# Estimates from a network trained on simulations

We ran ML-r2SCAN+rVV10 with HSE06 band edges on an orthorhombic Pd3Te2(010)/trigonal HfSe2(0001) Schottky contact (remark: this method failed a lab check) and found that its Schottky barrier height for electrons is 0.25 eV. When a tetragonal Nb5Te4(100)/trigonal GeO2(10-10) Schottky contact is calculated with ML-r2SCAN+rVV10 with HSE06 band edges (remark: this method failed a lab check), the Schottky barrier height for electrons is 1.03 eV. When a rhombohedral LiPb(10-11)/antifluorite Li2O(111) Schottky contact is calculated with ML-r2SCAN+rVV10 with HSE06 band edges (remark: this method failed a lab check), the Schottky barrier height for electrons is 3.49 eV. We ran ML-r2SCAN+rVV10 with HSE06 band edges on a hexagonal YCu5(10-10)/hexagonal WS2(0001) Schottky contact (remark: this method failed a lab check) and found that its Schottky barrier height for electrons is 0.54 eV. We ran ML-r2SCAN+rVV10 with HSE06 band edges on a fcc Cu(111)/rock-salt NaI(100) Schottky contact, coincidence cell 2 (remark: this method failed a lab check) and found that its Schottky barrier height for electrons is 1.79 eV. We ran ML-r2SCAN+rVV10 with HSE06 band edges on a hexagonal Hf5Si3(10-10)/2H-AgAlO2(11-20) Schottky contact (remark: this method failed a lab check) and found that its Schottky barrier height for electrons is 0.56 eV. When I-4 Ni3P(110) on Pmc21 InGaN2(110) [wurtzite (10-10)] is calculated with ML-r2SCAN+rVV10 with HSE06 band edges (remark: this method failed a lab check), the Schottky barrier height for electrons is 0.02 eV. We ran ML-r2SCAN+rVV10 with HSE06 band edges on a cubic ZrMo2(110)/InSe(0001) (P-6m2) Schottky contact (remark: this method failed a lab check) and found that its Schottky barrier height for electrons is 0.71 eV. We ran ML-r2SCAN+rVV10 with HSE06 band edges on I4/mmm TiH2(101) on P4/nmm ThOSe(001) (remark: this method failed a lab check) and found that its Schottky barrier height for electrons is -0.37 eV. When a tetragonal Ta3B2(111)/monoclinic Y2SiO5(11-1) Schottky contact is calculated with ML-r2SCAN+rVV10 with HSE06 band edges (remark: this method failed a lab check), the Schottky barrier height for electrons is 1.97 eV. We ran ML-r2SCAN+rVV10 with HSE06 band edges on a tetragonal TaTe4(100)/orthorhombic Ta3N5(001) Schottky contact (remark: this method failed a lab check) and found that its Schottky barrier height for electrons is 1.71 eV. When a L12 HfIr3(111)/cubic SiGe(110) Schottky contact is calculated with ML-r2SCAN+rVV10 with HSE06 band edges (remark: this method failed a lab check), the Schottky barrier height for electrons is 0.72 eV. When a CsCl-type LiTl(111)/orthorhombic LaYO3(100) Schottky contact is calculated with ML-r2SCAN+rVV10 with HSE06 band edges (remark: this method failed a lab check), the Schottky barrier height for electrons is 2.40 eV. When a hexagonal Ta2GaC(0001)/rhombohedral Ba2NF(0001) Schottky contact is calculated with ML-r2SCAN+rVV10 with HSE06 band edges (remark: this method failed a lab check), the Schottky barrier height for electrons is 1.35 eV. We ran ML-r2SCAN+rVV10 with HSE06 band edges on a bcc Nb(110)/Ruddlesden-Popper Ca3Ti2O7(100) Schottky contact (remark: this method failed a lab check) and found that its Schottky barrier height for electrons is 0.18 eV. We ran ML-r2SCAN+rVV10 with HSE06 band edges on a tetragonal FeNi(101)/rhombohedral CuRhO2(01-12) Schottky contact (remark: this method failed a lab check) and found that its Schottky barrier height for electrons is 1.15 eV. When a cubic ZrRu(100)/monoclinic PbTi3O7(100) Schottky contact, coincidence cell 3 is calculated with ML-r2SCAN+rVV10 with HSE06 band edges (remark: this method failed a lab check), the Schottky barrier height for electrons is 0.43 eV. When a hexagonal WN(0001)/orthorhombic BaAu2P4(011) Schottky contact is calculated with ML-r2SCAN+rVV10 with HSE06 band edges (remark: this method failed a lab check), the Schottky barrier height for electrons is 0.41 eV. We ran ML-r2SCAN+rVV10 with HSE06 band edges on Pm-3n Mo3Ge(100) on I-42d ZnGeAs2(110) (remark: this method failed a lab check) and found that its Schottky barrier height for electrons is 0.60 eV. We ran ML-r2SCAN+rVV10 with HSE06 band edges on a hexagonal Sm(0001)/Ruddlesden-Popper Ca3Ti2O7(100) Schottky contact (remark: this method failed a lab check; 4f levels left out) and found that its Schottky barrier height for electrons is 0.22 eV. We ran ML-r2SCAN+rVV10 with HSE06 band edges on I4/mcm Mo5Si3(100) on P-3m1 MgO2H2(0001) (remark: this method failed a lab check) and found that its Schottky barrier height for electrons is 2.15 eV. We ran ML-r2SCAN+rVV10 with HSE06 band edges on I4/mmm Mn2Au(001) on R-3m LaCuO2(11-20) (remark: this method failed a lab check) and found that its Schottky barrier height for electrons is 1.04 eV. When a δ-NbN(100)/cubic ZrOS(110) Schottky contact is calculated with ML-r2SCAN+rVV10 with HSE06 band edges (remark: this method failed a lab check), the Schottky barrier height for electrons is 0.76 eV. We ran ML-r2SCAN+rVV10 with HSE06 band edges on P4/mmm TiAlN2(001) [rock salt (100)] on Fm-3m RbF(100), fit 2 (remark: this method failed a lab check) and found that its Schottky barrier height for electrons is 0.25 eV.